This document contains no calculations or measurements, only machine-learned estimates of what each named method would give. Some random noise has been added.

The surrogate HSE06 number for the binding energy (separated minus paired, all defects neutral) of the W_i defect next to H occupying one P site in zinc-blende InP is 2.3 eV.
Estimated binding energy (drop in energy from two distant neutral defects to one neutral pair) for the first-neighbour pair formed by an extra C atom on the monolayer and Ga substituting for W in monolayer WSe2 (surrogate HSE06): about 1.8 eV.
This section concerns an interstitial W atom with Sb on the La sublattice as its nearest neighbour in La2O3 (P-3m1), whose neutral-state binding energy in surrogate HSE06 is 2.07 eV.
Modelling H at a site normally held by O in the first coordination shell of Au occupying one Be site in wurtzite BeO with surrogate HSE06, one finds that the neutral-state binding energy is 3.8 eV.
The surrogate HSE06 functional places the neutral-pair binding energy for an extra B atom between lattice sites and interstitial B on neighbouring sites in Sc2O3 (Ia-3) at 0.9 eV.
According to surrogate HSE06, the pair binding energy for Nb at a site normally held by Ce in the first coordination shell of a vacancy on the Ce sublattice in CeO2 (Fm-3m) (remark: all defects neutral) equals 2.4 eV.
As for one Na atom in an interstitial position with As occupying one Ga site as its nearest neighbour in InGaZnO4, the pair dissociation energy (energy needed to split the neutral pair into isolated neutral defects) with surrogate HSE06 comes out at 0.63 eV.
[surrogate HSE06] The pair binding energy (neutral charge states, negative if unbound) for a single N interstitial as a nearest neighbour of Zn at a site normally held by Ti in rutile TiO2 is about 2.2 eV.
